Approximate values: calculated results with some random noise added.

As for a lattice vacancy adjacent to Be at a substitutional site in diamond (C), the pairing energy for (Be_C–Vac_C)^+ formed from Be_C^0 + Vac_C^+ (energy released on pairing) with approximate DFT (r2SCAN) comes out at 5.01 eV.
Modelling the tetragonal CoPt(001)/hexagonal WN(10-12) interface with approximate r2SCAN+rVV10, one finds that the ideal work of separation is 5.19 J m⁻².
The value we adopt for the approximate r2SCAN+rVV10 with HSE06 band edges VBO (bottom layer relative to the top layer) of MoS2 on Mo0.75W0.25Se2 (remark: this method failed a lab check: barrier for holes) is 0.32 eV.
What does approximate hybrid DFT (HSE06) give for the E_mig along [0 0 1] of Au migration by the interstitial mechanism in Si3N4 (P63/m, β-phase, charge -1)? 0.7 eV.
Going by approximate DFT (r2SCAN), the 3D migration barrier for interstitial Cl (Cl_i) diffusion in cubic Ge (Fd-3m, diamond-cubic, charge state +1) should be about 2.09 eV.
The approximate r2SCAN (VASP, relaxed) functional places the impurity segregation energy from the bulk for wide sample 9 of the Si/amorphous Ti0.50Si0.50 interface with Al in place of Si at site 5 of layer 1 (surrounded by 2 Ti and 3 Si) at about -0.9 eV.
The short answer is that the approximate r2SCAN+rVV10 with HSE06 band edges VBO (bottom layer relative to the top layer) for a CdBr2/LaOI heterobilayer (remark: this method failed a lab check: barrier for holes) is 0.94 eV.
Our approximate DFT (r2SCAN) estimate of the unrelaxed interfacial separation energy per unit area for a largely disordered HfV/a-ZrO2 stack, with 7 O/nm² at the interface (remark: a learned potential made the glass) is about 3.6 J m⁻².
Density functional theory with approximate DFT (r2SCAN) puts the mean segregation energy ΔE_seg per point defect for a Σ13(510) Mo grain boundary with C at interstitial site 1 and C substituted at the loose site at -0.90 eV.
The 3D migration barrier for interstitial F (F_i) diffusion in cubic GaP (F-43m, zinc-blende, charge state -1), according to approximate hybrid DFT (HSE06), is 0.74 eV.
The approximate r2SCAN+rVV10 prediction for the unrelaxed separation energy per unit area of monolayer MoTe2 on Pt3Sn(111) is about 0.53 J m⁻².
Result for C on N's site next to interstitial F in wurtzite GaN (P63mc) (remark: C_N–F_i can rearrange into a lower defect), approximate hybrid DFT (HSE06) level, metastable trap depth Ec − Et (0/−): about 0.33 eV.
Here the diffusivity activation energy EA for the Pd–vacancy pair moving on the Ir sublattice in cubic Ir (Fm-3m, fcc) is given by approximate DFT (r2SCAN) as about 4.6 eV.
For Al on Si's site next to Ge on Si's site in β-Si3N4 (P63/m), we find the approximate hybrid DFT (HSE06) trap depth Ec − Et (0/−) to be 5.09 eV.
